1. strontium cadmium gadolinium oxide SrCd3Gd8O16 [Pm, no. 6]: ML-hybrid DFT (HSE06) estimated band gap Eg 3.91 eV
2. Cs-Pd-Hg compound Cs2Pd2Hg [R-3m, no. 166], (01-12) surface: ML-DFT (r2SCAN) hydrogen adsorption energy calculated with the r²SCAN functional -0.22 eV
3. Nb3Se8Br4 [C2/m, no. 12]: ML-hybrid DFT (HSE06) estimated band gap Eg 1.25 eV
4. Na2TeF6 [P321, no. 150]: ML-DFT (r2SCAN) hole eff. mass 10.4 m_0
5. Ti-Cr-In compound TiCrIn2 [Cmcm, no. 63]: ML-DFT (r2SCAN) bulk resistivity at room temperature 59 μΩ·cm
6. amorphous Si96Al4 oxynitride with 31% N: an ML model of a learned potential ρ_mass 2.55 g cm⁻³
7. amorphous Si63Al22Fe15 oxynitride with 6% N: ML-r²SCAN with HSE06's shift (remark: a learned potential made the glass; this method failed a lab check) estimated Tauc band gap 4.85 eV
8. YIrZn2 [Cmcm], (110) surface: ML-DFT (r2SCAN) work function φ 3.21 eV
9. CdGa2S4 [P4/mcc]: ML-r²SCAN+rVV10, averaged at 300 K avg. mh* 1.26 m_0
10. magnesium indium silver sulfide Mg2In7AgS13 [R-3m, no. 166]: ML-r²SCAN+D4 shear elastic modulus 26.6 GPa
11. AgBS2 [Pna21, no. 33], (010) surface: ML-DFT (r2SCAN) ionization energy 5.97 eV
12. IrTeI2 [Pnna, no. 52], (100) surface: ML-r²SCAN+rVV10 ionization energy 5.56 eV